Values estimated by a neural network (not simulated directly)

| Crystal | Symmetry | Case | Method | Remark | Result |
|---|---|---|---|---|---|
| rhombohedral scandium holmium telluride (ScHo3Te6) | #166 | scandium interstitial migration, ion charge: 3, path: the easiest | ML-HSE06 on a learned potential's paths | - | migration energy ΔEm 1.58 eV |
| PbCu5Pt2O12 | Pn-3 | - | ML-HSE | - | estimated E_gap 0.00 eV |
| TaMoN/6H-SiC (0001) | - | - | ML-r²SCAN with HSE06 band edges | this method failed a lab check | n-type barrier height 0.88 eV |
| amorphous Si0.7P0.3O1.85 on monolayer WS2 | - | - | ML-r²SCAN with hybrid band edges | a learned potential made the glass; this method failed a lab check | electron tunneling barrier 2.78 eV |
| cubic francium lithium europium chloride (Fr2LiEuCl6) | #225 | - | ML-r²SCAN+rVV10 | - | hole effective mass mp* 2.81 mₑ |
| orthorhombic TaSr3As3O | #62 | - | ML-r²SCAN | - | total (electronic + ionic) dielectric constant 11.7 |
| Ca20Zn3SiPt16 | P4/mmm | - | ML-r²SCAN | - | K0 67 GPa |
| monoclinic manganese vanadium oxide (Mn3V2O6) | #14 | (10-4) slab | ML-r²SCAN | - | VBM depth below vacuum 3.38 eV |
| cubic Ba4TeS3(210) slab | #225 | from the bulk band edges | ML-r²SCAN+rVV10 | - | VBM depth below vacuum 4.50 eV |
| orthorhombic uranium niobium germanide (U2Nb3Ge4) | #62 | - | ML-r²SCAN | - | modulus of rigidity (G) 78 GPa |
| PbSnO3/NaTaO3 on LaLuO3(001) | - | - | an ML model of a dielectric-dependent hybrid+SOC | this method failed a lab check | conduction-band edge of NaTaO3 above that of PbSnO3 0.33 eV |
| titanium-arsenic-selenium glass (47 at.% Ti, 6 at.% As and 47 at.% Se) | - | - | ML-r²SCAN+rVV10 | a learned potential made the glass | mass per unit volume 4.71 g/cm3 |
| arsenic-antimony-selenium glass (11 at.% As, 6 at.% Sb and 83 at.% Se) | - | - | ML-r²SCAN+D3 | a learned potential made the glass | formation energy 0.04 eV per atom |
| MnHgGeTe4 | Ama2 | (110) surface | ML-r²SCAN | - | VBM depth below vacuum 5.34 eV |
| tetragonal intermetallic Ba6Y3Ga10Au | #107 | - | ML-r²SCAN | - | estimated E_gap 0.00 eV |
| hexagonal intermetallic Ta2Fe3Ga(10-12) slab | #194 | - | ML-r²SCAN | - | E_vac − EF 4.05 eV |
| tetragonal Ge4S5 | #87 | - | ML-r²SCAN+rVV10 | - | ΔHf -0.20 eV per atom |
| hexagonal W3SiN6 | #189 | - | ML-r²SCAN | - | resistivity ρ at 300 K 43.9 μΩ·cm |
| Ca3(AsO4)2 | R-3m | - | ML-HSE06, on the structure from r²SCAN | - | electronic contribution to the relative permittivity at the HSE06 level 3.15 |
| rhombohedral strontium hafnium zirconium oxide (Sr3Hf2Zr3O13) | #146 | - | ML-HSE | without LO-TO splitting | maximum zone-center phonon frequency (no LO-TO splitting) 814 cm^-1 |
| Cu3Sn4 | I4/mmm | (105) surface | ML-RPBE | - | E_vac − EF 4.10 eV |
| Ge0.875Sn0.125/In0.0625Al0.25Ga0.6875As on Ge(110) | - | - | ML-HSE06+SOC | this method failed a lab check | valence-band edge of Ge0.875Sn0.125 above that of In0.0625Al0.25Ga0.6875As 0.98 eV |
| Zn34.5Sr15.5O50 glass | - | - | ML-r²SCAN+rVV10 | a learned potential made the glass | mass per unit volume 5.15 g/cm3 |
| bilayer ScPS4 | - | - | ML-r²SCAN+rVV10 | this method failed a lab check | work of adhesion (Wad) 0.229 J/m^2 |